Estimated by a model fitted to DFT

Formula & Space group & System & Method & Migration barrier [eV] \\
\hline
hexagonal S$_{2}$W & P6$_{3}$/mmc & tantalum diffusing interstitially, bulk 2H, charge state +2 & estimated r²SCAN & 1.41 \\
orthorhombic F$_{3}$Y & Pnma & antimony diffusing interstitially, orthorhombic, charge state +3 & surrogate HSE & 1.74 \\
LiTaO3 & R3c & S migration by the vacancy mechanism, rhombohedral, on O's site, paired with a vacancy of O, charge 0 & estimated HSE & 3.59 \\
trigonal La$_{2}$O$_{3}$ & P$\bar{3}$m1 & oxygen-vacancy-assisted migration of oxygen-site arsenic, hexagonal, charge state +1 & estimated HSE & 1.71 \\
SeZn & - & phosphorus diffusing interstitially, charge state +5 & estimated HSE & 2.36 \\
rhombohedral Al$_{2}$O$_{3}$ & R$\bar{3}$c & aluminum-vacancy-assisted migration of aluminum-site cadmium, corundum, charge state -3 & estimated r²SCAN & 2.46 \\
monoclinic O$_{2}$Zr & P2$_{1}$/c & manganese diffusing interstitially, monoclinic, charge state 0 & ML-predicted r²SCAN & 2.51 \\
cubic BN & F$\bar{4}$3m & ruthenium diffusing interstitially, zinc-blende, charge state 0 & ML-predicted HSE & 1.97 \\